Estimated by a model fitted to DFT

At the estimated r2SCAN+rVV10 level, Cu15Si4 (110)/rhodium (100) shows an interfacial work of separation of 4.32 J/m^2. According to estimated r2SCAN+rVV10, cesium (110)/Ti3B4 (001) has an interfacial work of separation of 0.37 J/m^2. At the estimated r2SCAN+rVV10 level, lanthanum lutetium oxide (100)/cesium lead chloride (110) shows an interfacial work of separation of 0.79 J/m^2. According to estimated r2SCAN+rVV10, Hf3Si2 (100)/calcium bromide (100) (remark: this method failed a lab check: work of separation) has an interfacial work of separation of 0.96 J/m^2.